Machine-learned estimates follow: all values approximate what the named method would give, and none is a calculation or measurement. Some random noise has been added.

The surrogate r2SCAN+rVV10 value of the relaxed adhesion energy (work per area to split the interface, minimized over which surface keeps the impurity) for MoSi2(001) coated with Ta(110), with a sheet density of 5.4e14 Mg atoms per cm² at the boundary (remark: this method has passed no lab check, and failed one on pairs that react) is 3.40 J m-2.
For Al(111) in contact with AlF3(01-12) across an interface containing B at a coverage of 0.35 ML (remark: not checked against measurements), we find the surrogate r²SCAN relaxed separation work (lower of the values for leaving the impurity on the film or on the substrate) to be about 0.6 J m-2.
Method: surrogate r2SCAN+rVV10; property: impurity-modified work of separation; structure: La2O3(0001) covered first with 7.5 atoms/nm² of B and then with Ir(111) (remark: this method failed a lab check: a work of adhesion's change between two substrates); value: about 2.41 J m-2.
Property: work of adhesion (energy per area to part the interface into relaxed surfaces, leaving the impurity where the energy is lower); system: the RuAl(110)/MoB2(10-14) boundary decorated with 7.5 F atoms per square nanometre (remark: not checked against measurements); surrogate r²SCAN value: about 1.1 J m-2.
What does surrogate r²SCAN give for the separation energy per unit area (after relaxation, impurity kept on the side that minimizes the energy) of the TiN(001)/NaCl(001) junction incorporating 11.6 atoms/nm² of S (remark: not checked against measurements)? about 0.0 J m-2.
